Se-Bi-As glass (23 at.% Bi and 9 at.% As, balance Se) was studied in ML-r²SCAN+rVV10 (remark: a learned potential made the glass), where its Young's modulus equals 18.7 GPa. Within ML-r²SCAN+rVV10, Te-Ge-As glass (47 at.% Ge and 3 at.% As, balance Te) (remark: a learned potential made the glass) is found to have a Young's modulus of 29.1 GPa. Ga-As-S-Te glass (28 at.% As, 23 at.% S and 9 at.% Te, balance Ga) was studied in ML-r²SCAN+rVV10 (remark: a learned potential made the glass), where its Young's modulus equals 50.9 GPa. Within ML-r²SCAN+rVV10, S-Ba glass (16 at.% Ba, balance S) (remark: a learned potential made the glass) is found to have a Young's modulus of 15.7 GPa. Within ML-r2SCAN, glassy Cu-Zr (35 at.% Zr, balance Cu) (remark: a learned potential made the glass; the modulus is about 15% above a fully relaxed glass's) is found to have a Young's modulus of 87 GPa. Within ML-r²SCAN+rVV10, Sb-Se-Te glass (24 at.% Se and 17 at.% Te, balance Sb) (remark: a learned potential made the glass) is found to have a Young's modulus of 24.8 GPa. Within ML-r²SCAN+rVV10, ZrLaAlSiON glass (13.6 at.% Zr, 10 at.% La, 8.4 at.% Al, 8 at.% Si, 39.1 at.% O and 21 at.% N) (remark: a learned potential made the glass) is found to have a Young's modulus of 116 GPa. glassy Fe-B-Ni (22 at.% B and 8 at.% Ni, balance Fe) was studied in ML-r2SCAN (remark: a learned potential made the glass; the modulus is about 15% above a fully relaxed glass's), where its Young's modulus equals 177 GPa. silicon lanthanum zinc oxide glass (La/(Si+La+Zn) = 0.19, Zn/(Si+La+Zn) = 0.1) was studied in ML-r²SCAN+rVV10 (remark: a learned potential made the glass), where its Young's modulus equals 68 GPa. Within ML-r²SCAN+rVV10, aluminum titanium tantalum magnesium oxide glass (Ti/(Al+Ti+Ta+Mg) = 0.14, Ta/(Al+Ti+Ta+Mg) = 0.13, Mg/(Al+Ti+Ta+Mg) = 0.09) (remark: a learned potential made the glass) is found to have a Young's modulus of 141 GPa. amorphous Ta33Hf28Sr27Al12 oxide was studied in ML-r²SCAN+rVV10 (remark: a learned potential made the glass), where its Young's modulus equals 92 GPa. zirconium tantalum hafnium strontium oxide glass (Ta/(Zr+Ta+Hf+Sr) = 0.37, Hf/(Zr+Ta+Hf+Sr) = 0.15, Sr/(Zr+Ta+Hf+Sr) = 0.05) was studied in ML-r²SCAN+rVV10 (remark: a learned potential made the glass), where its Young's modulus equals 116 GPa. indium hafnium tin tungsten oxide glass (Hf/(In+Hf+Sn+W) = 0.28, Sn/(In+Hf+Sn+W) = 0.19, W/(In+Hf+Sn+W) = 0.13) was studied in ML-r²SCAN+rVV10 (remark: a learned potential made the glass), where its Young's modulus equals 109 GPa. amorphous Fe72B13Ni15 was studied in ML-r2SCAN (remark: a learned potential made the glass; the modulus is about 15% above a fully relaxed glass's), where its Young's modulus equals 155 GPa. Within ML-r²SCAN+rVV10, amorphous Hf76W18Al6 oxynitride with 37% N (remark: a learned potential made the glass) is found to have a Young's modulus of 147 GPa. Within ML-r²SCAN+rVV10, hafnium strontium lanthanum aluminum oxide glass (Sr/(Hf+Sr+La+Al) = 0.24, La/(Hf+Sr+La+Al) = 0.2, Al/(Hf+Sr+La+Al) = 0.15) (remark: a learned potential made the glass) is found to have a Young's modulus of 95 GPa.